* GaAs0.0625Sb0.9375–Al0.4375Ga0.5625Sb heterointerface on a (110) In0.75Ga0.25As substrate: ML-HSE06 with spin–orbit coupling (remark: this method failed a lab check) conduction band discontinuity ΔE_c (positive if higher in Al0.4375Ga0.5625Sb) 0.14 eV
* Cd0.8125Mg0.1875S0.125Te0.875–CdTe heterointerface on a (001) Zn0.0625Mg0.9375Te substrate: ML-HSE06 with spin–orbit coupling (remark: this method failed a lab check) conduction band discontinuity ΔE_c (positive if higher in CdTe) 0.01 eV
* Al0.875Ga0.125N–In0.125Al0.375Ga0.5N heterointerface on a (0001) GaN substrate: ML-HSE06 with spin–orbit coupling (remark: this method failed a lab check) conduction band discontinuity ΔE_c (positive if higher in In0.125Al0.375Ga0.5N) -1.09 eV
* In0.4375Al0.5625As0.6875Sb0.3125–Hg0.125Cd0.875S heterointerface on a (001) InP substrate: ML-HSE06 with spin–orbit coupling (remark: this method failed a lab check) conduction band discontinuity ΔE_c (positive if higher in Hg0.125Cd0.875S) -0.82 eV
* Al0.875Ga0.125As–In0.125Al0.75Ga0.125As heterointerface on a (001) GaAs substrate: ML-HSE06 with spin–orbit coupling (remark: this method failed a lab check) conduction band discontinuity ΔE_c (positive if higher in In0.125Al0.75Ga0.125As) 0.03 eV
* AlAs0.625Sb0.375/GaAs on AlAs(001): ML-HSE06 with spin–orbit coupling (remark: this method failed a lab check) conduction band discontinuity ΔE_c (positive if higher in GaAs) -0.06 eV
* InAs0.5P0.5–In0.625Ga0.375As0.75Sb0.25 heterointerface on a (110) GaSb substrate: ML-HSE06 with spin–orbit coupling (remark: this method failed a lab check) conduction band discontinuity ΔE_c (positive if higher in In0.625Ga0.375As0.75Sb0.25) -0.05 eV
* Zn0.1875Cd0.8125Se/Zn0.3125Cd0.1875Mg0.5Se0.75Te0.25 on GaAs(001): ML-HSE06 with spin–orbit coupling (remark: this method failed a lab check) conduction band discontinuity ΔE_c (positive if higher in Zn0.3125Cd0.1875Mg0.5Se0.75Te0.25) 0.82 eV
* In0.25Ga0.75As0.6875Sb0.3125/Al0.125Ga0.875As0.1875Sb0.8125 on InP(001): ML-HSE06 with spin–orbit coupling (remark: this method failed a lab check) conduction band discontinuity ΔE_c (positive if higher in Al0.125Ga0.875As0.1875Sb0.8125) 0.58 eV
* In0.25Al0.75As/Ge on Si0.75Ge0.25(001): ML-HSE06 with spin–orbit coupling (remark: this method failed a lab check) conduction band discontinuity ΔE_c (positive if higher in Ge) 0.13 eV
* In0.75Al0.25P/Al0.75Ga0.25As0.0625Sb0.9375 on GaAs(001): ML-HSE06 with spin–orbit coupling (remark: this method failed a lab check) conduction band discontinuity ΔE_c (positive if higher in Al0.75Ga0.25As0.0625Sb0.9375) -0.14 eV
* In0.25Ga0.75As/AlAs0.6875Sb0.3125 on In0.4375Ga0.5625As(110): ML-HSE06 with spin–orbit coupling (remark: this method failed a lab check) conduction band discontinuity ΔE_c (positive if higher in AlAs0.6875Sb0.3125) 0.77 eV
* GaSb/In0.0625Al0.9375Sb on InP(001): ML-HSE06 with spin–orbit coupling (remark: this method failed a lab check) conduction band discontinuity ΔE_c (positive if higher in In0.0625Al0.9375Sb) -0.08 eV
* In0.125Ga0.875Sb–Hg0.4375Cd0.5625S0.625Se0.375 heterointerface on a (001) In0.875Al0.125As substrate: ML-HSE06 with spin–orbit coupling (remark: this method failed a lab check) conduction band discontinuity ΔE_c (positive if higher in Hg0.4375Cd0.5625S0.625Se0.375) -0.93 eV
* Si0.0625Ge0.84375Sn0.09375–Si0.125Ge0.875 heterointerface on a (001) Si substrate: ML-HSE06 with spin–orbit coupling (remark: this method failed a lab check) conduction band discontinuity ΔE_c (positive if higher in Si0.125Ge0.875) 0.05 eV
* Al0.4375Ga0.5625As/Si0.96875Sn0.03125 on InP(001): ML-HSE06 with spin–orbit coupling (remark: this method failed a lab check) conduction band discontinuity ΔE_c (positive if higher in Si0.96875Sn0.03125) -0.74 eV
* In0.0625Ga0.9375P0.9375Sb0.0625–In0.5Al0.4375Ga0.0625P heterointerface on a (001) Al0.375Ga0.625As substrate: ML-HSE06 with spin–orbit coupling (remark: this method failed a lab check) conduction band discontinuity ΔE_c (positive if higher in In0.5Al0.4375Ga0.0625P) 0.05 eV
* In0.3125Ga0.6875As–Al0.4375Ga0.5625As0.9375Sb0.0625 heterointerface on a (001) InP substrate: ML-HSE06 with spin–orbit coupling (remark: this method failed a lab check) conduction band discontinuity ΔE_c (positive if higher in Al0.4375Ga0.5625As0.9375Sb0.0625) 0.59 eV
* Al0.1875Ga0.8125Sb–InAs0.6875P0.3125 heterointerface on a (001) InP substrate: ML-HSE06 with spin–orbit coupling (remark: this method failed a lab check) conduction band discontinuity ΔE_c (positive if higher in InAs0.6875P0.3125) -0.92 eV
* AlAs0.0625Sb0.9375–Al0.0625Ga0.9375Sb heterointerface on a (110) InAs substrate: ML-HSE06 with spin–orbit coupling (remark: this method failed a lab check) conduction band discontinuity ΔE_c (positive if higher in Al0.0625Ga0.9375Sb) -0.31 eV
* AlAs–Al0.5Ga0.5As0.5625P0.4375 heterointerface on a (001) ZnSe substrate: ML-HSE06 with spin–orbit coupling (remark: this method failed a lab check) conduction band discontinuity ΔE_c (positive if higher in Al0.5Ga0.5As0.5625P0.4375) 0.07 eV
* Ge–Al0.4375Ga0.5625As0.375P0.625 heterointerface on a (110) Si0.75Ge0.25 substrate: ML-HSE06 with spin–orbit coupling (remark: this method failed a lab check) conduction band discontinuity ΔE_c (positive if higher in Al0.4375Ga0.5625As0.375P0.625) 0.11 eV
* CdS0.9375Te0.0625/In0.9375Al0.0625As0.125P0.875 on InP(110): ML-HSE06 with spin–orbit coupling (remark: this method failed a lab check) conduction band discontinuity ΔE_c (positive if higher in In0.9375Al0.0625As0.125P0.875) 0.25 eV
* Al0.3125Ga0.6875As0.625Sb0.375/AlSb on GaAs(110): ML-HSE06 with spin–orbit coupling (remark: this method failed a lab check) conduction band discontinuity ΔE_c (positive if higher in AlSb) -0.36 eV
* Al0.6875Ga0.3125N–Mg0.25Zn0.75O heterointerface on a (0001) GaN substrate: ML-HSE06 with spin–orbit coupling (remark: this method failed a lab check) conduction band discontinuity ΔE_c (positive if higher in Mg0.25Zn0.75O) -0.89 eV
* Al0.25Ga0.75As–Si0.21875Ge0.78125 heterointerface on a (001) GaAs substrate: ML-HSE06 with spin–orbit coupling (remark: this method failed a lab check) conduction band discontinuity ΔE_c (positive if higher in Si0.21875Ge0.78125) -0.14 eV
* GaAs/ZnSe0.8125Te0.1875 on GaAs(001): ML-HSE06 with spin–orbit coupling (remark: this method failed a lab check) conduction band discontinuity ΔE_c (positive if higher in ZnSe0.8125Te0.1875) 0.15 eV
* AlP–Si0.71875Ge0.28125 heterointerface on a (001) InP substrate: ML-HSE06 with spin–orbit coupling (remark: this method failed a lab check) conduction band discontinuity ΔE_c (positive if higher in Si0.71875Ge0.28125) -0.21 eV
* GaAs0.1875Sb0.8125–In0.25Al0.75As heterointerface on a (110) InAs substrate: ML-HSE06 with spin–orbit coupling (remark: this method failed a lab check) conduction band discontinuity ΔE_c (positive if higher in In0.25Al0.75As) 0.02 eV
* In0.125Al0.6875Ga0.1875P–Al0.4375Ga0.5625As0.0625Sb0.9375 heterointerface on a (110) In0.9375Ga0.0625P substrate: ML-HSE06 with spin–orbit coupling (remark: this method failed a lab check) conduction band discontinuity ΔE_c (positive if higher in Al0.4375Ga0.5625As0.0625Sb0.9375) 0.32 eV
* Cd0.0625Zn0.9375O/In0.1875Ga0.8125N on ZnO(10−10): ML-HSE06 with spin–orbit coupling (remark: this method failed a lab check) conduction band discontinuity ΔE_c (positive if higher in In0.1875Ga0.8125N) -0.02 eV
* In0.1875Al0.4375Ga0.375As0.375Sb0.625–GaAs0.1875P0.8125 heterointerface on a (001) AlSb substrate: ML-HSE06 with spin–orbit coupling (remark: this method failed a lab check) conduction band discontinuity ΔE_c (positive if higher in GaAs0.1875P0.8125) -0.58 eV